Ni2TeSe (Cm)
functional: ML-DFT-r2SCAN
elastic tensor component C13: 32 GPa

TeSeO4 (Cc)
functional: ML-r2SCAN+rVV10
elastic tensor component C13: 20 GPa

Sr2Pd5Pt5 (Pmmm)
functional: ML-DFT-r2SCAN
elastic tensor component C13: 106 GPa

MgTiZnSi (Pmmm)
functional: ML-DFT-r2SCAN
elastic tensor component C13: 61 GPa

YAsO (P21/m)
functional: ML-DFT-r2SCAN
elastic tensor component C13: 50 GPa

Mn2Ru3Al (Cmmm)
functional: ML-DFT-r2SCAN
elastic tensor component C13: 156 GPa

Rh3C (P6322)
functional: ML-DFT-r2SCAN
elastic tensor component C13: 204 GPa

Ca2In2SbP (P3m1)
functional: ML-DFT-r2SCAN
elastic tensor component C13: 23 GPa

La2TaNbO8 (C2/c)
functional: ML-DFT-r2SCAN
elastic tensor component C13: 105 GPa

Na5Ho4Si4O16F (I-4)
functional: ML-DFT-r2SCAN
elastic tensor component C13: 78 GPa

cryolite-type Na3GaF6
functional: ML-DFT-r2SCAN
elastic tensor component C13: 34 GPa

NbSi (P212121)
functional: ML-DFT-r2SCAN
elastic tensor component C13: 125 GPa